Machine-learning estimates, not calculations

Calculations on a tetragonal TaO2(110)/antiperovskite Ti3AlC(100) junction with surrogate r2SCAN+rVV10 yield a work of interfacial separation of 2.6 J/m2.
Calculations on a hexagonal ZrB2(10-11)/cubic AlSb(100) junction with surrogate r2SCAN+rVV10 (remark: this method failed a lab check: work of separation) yield a work of interfacial separation of 1.9 J/m2.
With surrogate r2SCAN+rVV10, we obtain for Pnma HfSi(210) on Fm-3m Al(111) a work of interfacial separation of 2.2 J/m2.
With surrogate r2SCAN+rVV10, we obtain for Fm-3m Ni(111) on Fd-3m Ge(111) (remark: this method failed a lab check: work of separation) a work of interfacial separation of 2.8 J/m2.
Calculations on a hexagonal close-packed Lu(0001)/FeB-type ZrGe(001) junction with surrogate r2SCAN+rVV10 yield a work of interfacial separation of 2.8 J/m2.
Calculations on P63/mcm Zr5Al3C(10-10) on P63/mmc Os(10-10) with surrogate r2SCAN+rVV10 yield a work of interfacial separation of 4.8 J/m2.
Calculations on a cubic SrTiO3(100)/cubic CsH(100) junction with surrogate r2SCAN+rVV10 yield a work of interfacial separation of 0.8 J/m2.
With surrogate r2SCAN+rVV10, we obtain for the interface between AgMg(110) and Ni2Si(210) (remark: this method has passed no lab check, and failed one on pairs that react) a work of separation (WoS) of 2.6 J/m2.
Calculations on a hexagonal AuSn(0001)/tetragonal CaMoO4(001) junction with surrogate r2SCAN+rVV10 (remark: this method failed a lab check: work of separation) yield a work of interfacial separation of 0.4 J/m2.
With surrogate r2SCAN+rVV10, we obtain for the interface between Cr(110) and WSi2(001) (remark: this method has passed no lab check, and failed one on pairs that react) a work of separation (WoS) of 4 J/m2.
With surrogate r2SCAN+rVV10, we obtain for the interface between Be(0001) and NaTaO3(010) (remark: this method failed a lab check: a work of adhesion's change between two substrates) a work of separation (WoS) of 0.4 J/m2.
Calculations on an orthorhombic HfSi2(010)/cubic Cs2SnCl6(100) junction with surrogate r2SCAN+rVV10 (remark: this method failed a lab check: work of separation) yield a work of interfacial separation of 0.2 J/m2.
Calculations on P4/mmm TiAl(001) on P63/mmc ScTe(10-13) with surrogate r2SCAN+rVV10 yield a work of interfacial separation of 2.8 J/m2.
With surrogate r2SCAN+rVV10, we obtain for Cmcm HfGe2(001) on P42/mnm MgF2(100) (remark: this method failed a lab check: work of separation) a work of interfacial separation of 0.5 J/m2.
Calculations on a monoclinic TaON(100)/cubic BeS(110) junction with surrogate r2SCAN+rVV10 yield a work of interfacial separation of 1.6 J/m2.
Calculations on a half-Heusler YPtSb(110)/antifluorite Be2C(111) junction with surrogate r2SCAN+rVV10 yield a work of interfacial separation of 1 J/m2.
Calculations on P-6m2 NbN(10-10) on I4/mcm TlInSe2(211) with surrogate r2SCAN+rVV10 (remark: this method failed a lab check: work of separation) yield a work of interfacial separation of 0.6 J/m2.
Calculations on P213 RhSi(100) on Pm-3m YZn(100) with surrogate r2SCAN+rVV10 yield a work of interfacial separation of 3.2 J/m2.
With surrogate r2SCAN+rVV10, we obtain for P4/mmm CoPt(001) on Fm-3m Co(110) a work of interfacial separation of 4.3 J/m2.
Calculations on the interface between Sc(0001) and Mo-terminated Mo3Si(110) with surrogate r2SCAN+rVV10 (remark: this method has passed no lab check, and failed one on pairs that react) yield a work of separation (WoS) of 4 J/m2.
With surrogate r2SCAN+rVV10, we obtain for Pd(001) on Mo-ended Mo3Si(110) (A15 structure) (remark: this method has passed no lab check, and failed one on pairs that react) a work of separation (WoS) of 4.7 J/m2.
Calculations on a cubic Fe(100)/cubic BaSnO3(100) junction with surrogate r2SCAN+rVV10 (remark: this method failed a lab check: work of separation) yield a work of interfacial separation of 2.9 J/m2.
With surrogate r2SCAN+rVV10, we obtain for a hexagonal LaZn5(10-10)/tetragonal ZnSnP2(110) junction (remark: this method failed a lab check: work of separation) a work of interfacial separation of 2.3 J/m2.
With surrogate r2SCAN+rVV10, we obtain for Pm-3m LuPd(110) on F-43m CdSe(110) (remark: this method failed a lab check: work of separation) a work of interfacial separation of 1.7 J/m2.
With surrogate r2SCAN+rVV10, we obtain for a tetragonal FeGa3(101)/tetragonal CdZnTe2(100) [zincblende (110)] junction a work of interfacial separation of 1.2 J/m2.
With surrogate r2SCAN+rVV10, we obtain for Pbcn Mo2C(010) on Im-3m Mo(110) a work of interfacial separation of 5.2 J/m2.
Calculations on a hexagonal TaB2(0001)/L-Mg2NF(101) junction with surrogate r2SCAN+rVV10 (remark: this method failed a lab check: work of separation) yield a work of interfacial separation of 1.2 J/m2.
Calculations on an antiperovskite Ti3AlC(110)/rhombohedral SrZrN2(10-14) junction with surrogate r2SCAN+rVV10 (remark: this method failed a lab check: work of separation) yield a work of interfacial separation of 2.2 J/m2.
Calculations on a cubic ErSb(100)/β-Co(111) junction with surrogate r2SCAN+rVV10 yield a work of interfacial separation of 2.4 J/m2.
With surrogate r2SCAN+rVV10, we obtain for a hexagonal Ta4AlC3(0001)/tetragonal NbTe4(111) junction a work of interfacial separation of 2.8 J/m2.
Calculations on P6/mmm TaB2(10-11) on Fm-3m Ir(110) with surrogate r2SCAN+rVV10 yield a work of interfacial separation of 4.7 J/m2.
Calculations on a MAX-phase Zr2InN(0001)/rhombohedral Bi2Se3(0001) junction with surrogate r2SCAN+rVV10 (remark: this method failed a lab check: work of separation) yield a work of interfacial separation of 2.6 J/m2.